Learned estimates of DFT results for real and hypothetical materials

compound; space group; case; method; result
ScCrO₃; No. 148; at a temperature of 300 K; ML-r²SCAN; lattice thermal conductivity without isotope scattering 20.7 W m⁻¹ K⁻¹
Li₂SeO₄; No. 14; at a temperature of 300 K; ML-r²SCAN+rVV10; lattice thermal conductivity without isotope scattering 3.4 W m⁻¹ K⁻¹
SrI₂; No. 189; at a temperature of 300 K; ML-r²SCAN+rVV10; lattice thermal conductivity without isotope scattering 0.48 W m⁻¹ K⁻¹
GaInO3; P63cm; at 300 K; ML-r²SCAN; lattice thermal conductivity without isotope scattering 11.3 W m⁻¹ K⁻¹
LiCeYS₄; No. 74; at a temperature of 300 K; ML-r²SCAN+rVV10; lattice thermal conductivity without isotope scattering 5.0 W m⁻¹ K⁻¹
RbRhSe₂; No. 166; temperature: 300; ML-r²SCAN; Tr(κL)/3 of the isotopically pure material at room temperature (BTE, r2SCAN functional) 6.2 W m⁻¹ K⁻¹
Li₂BeGeS₄; No. 121; at a temperature of 300 K; ML-r²SCAN+rVV10; lattice thermal conductivity without isotope scattering 16.4 W m⁻¹ K⁻¹
Li₂CePuS₄; No. 10; at a temperature of 300 K; ML-r²SCAN+rVV10; lattice thermal conductivity without isotope scattering 2.53 W m⁻¹ K⁻¹
ordered Mg₀.₅Cd₁.₅AlAgTe₂Se₂; No. 23; -; ML-r²SCAN+rVV10; Tr(κL)/3 of the isotopically pure material at room temperature (BTE, r2SCAN functional) 0.98 W m⁻¹ K⁻¹
Ca₃MgZn₈Sb₈; No. 1; at a temperature of 300 K; ML-r²SCAN+rVV10; lattice thermal conductivity without isotope scattering 1.02 W m⁻¹ K⁻¹
K₂Si₇As₄; No. 201; -; ML-r²SCAN; Tr(κL)/3 of the isotopically pure material at room temperature (BTE, r2SCAN functional) 1.25 W m⁻¹ K⁻¹
AgV₂O₆; No. 2; at a temperature of 300 K; ML-r²SCAN; lattice thermal conductivity without isotope scattering 5.3 W m⁻¹ K⁻¹